Surrogate-model predictions

With estimated hybrid DFT (HSE06), we obtain for Ag on C's site next to B on Si's site in 4H-SiC (space group P63mc) (remark: shallow levels aren't counted) a transition level below conduction band (+1/0) of 2.27 eV.
Calculations on a pair made of barium replacing zirconium and boron replacing zirconium in baddeleyite (ZrO2) with surrogate hybrid DFT (HSE06) (remark: shallow levels aren't counted) yield a transition level above valence band (0/-1) of 0.98 eV.
Calculations on interstitial Fe next to interstitial vanadium (V, which isn't a vacancy) in diamond cubic Si (space group Fd-3m) with estimated hybrid DFT (HSE06) (remark: shallow levels aren't counted) yield a transition level above valence band (+2/+1) of 0.31 eV.
Calculations on diffusion of interstitial cobalt in monoclinic HfO2 (space group P2_1/c) (charge state +1) with surrogate hybrid DFT (HSE06) yield a migration barrier of 2.85 eV.
With ML-predicted hybrid DFT (HSE06), we obtain for a pair made of zirconium replacing aluminum and beryllium replacing aluminum in alpha-Al2O3 (space group R-3c) a binding energy (positive if they attract) (Be_Al(0) + Zr_Al(+1) → Be_Al–Zr_Al(+1)) of 0.39 eV.
With estimated hybrid DFT (HSE06), we obtain for a pair made of interstitial iron and carbon replacing oxygen in α-quartz SiO2 (space group P3_221) a binding energy (positive if they attract) (C_O(-2) + Fe_i(0) → C_O–Fe_i(-2)) of 0.96 eV.
With ML-predicted hybrid DFT (HSE06), we obtain for a pair made of rhenium replacing gallium and manganese replacing gallium in GaN (remark: shallow levels aren't counted) a transition level above valence band (+3/+2) of 0.07 eV.
With ML-hybrid DFT (HSE06), we obtain for a pair made of interstitial fluorine and calcium replacing boron in h-BN (space group P6_3/mmc) (remark: shallow levels aren't counted) a transition level above valence band (0/-1) of 2.38 eV.
Calculations on diffusion of interstitial niobium in zircon-type HfSiO4 (space group I4_1/amd) (charge state +3) with surrogate hybrid DFT (HSE06) yield a migration barrier of 0.64 eV.
With ML-estimated hybrid DFT (HSE06), we obtain for a pair made of interstitial manganese and a phosphorus substitutional in C (space group Fd-3m) a binding energy (positive if they attract) (Fermi level at the valence band's top) of -1.82 eV.
Calculations on a pair made of interstitial potassium and chlorine replacing oxygen in beta-Ga2O3 (space group C2/m) with surrogate hybrid DFT (HSE06) yield a binding energy (positive if they attract) (Cl_O(+1) + K_i(+1) → Cl_O–K_i(+2)) of -0.37 eV.
With surrogate hybrid DFT (HSE06), we obtain for a pair made of an arsenic vacancy and tungsten replacing gallium in GaAs a binding energy (positive if they attract) (W_Ga(+1) + v_As(0) → W_Ga–v_As(+1)) of 1.46 eV.